crystalline Ti$_{3}$HfN$_{4}$ gate on HfO$_{2}$, interfacial oxygen 2 nm⁻² by ML-DFT (r2SCAN) (remark: a learned potential made the glass; this method failed a lab check) → eWF 4.15 eV
Ba0.5Ca0.5HfO3/SrTiO3 on SrTiO3(001) by an ML model of a dielectric-dependent hybrid with spin–orbit coupling (remark: this method failed a lab check) → hole barrier from Ba$_{0.5}$Ca$_{0.5}$HfO$_{3}$ into SrTiO$_{3}$ -0.63 eV
U$_{3}$PaSb$_{4}$Se$_{16}$ (010) surface in P2$_{1}$/m, no. 11 by ML-r2SCAN+rVV10 → surface energy 0.32 J/m^2
Cmcm Hf3AlN(010) on P-3m1 BaMg2As2(0001), fit 2 by ML-r2SCAN+rVV10 with HSE06 band edges (remark: this method failed a lab check) → Schottky barrier Φ$_{n}$ 0.14 eV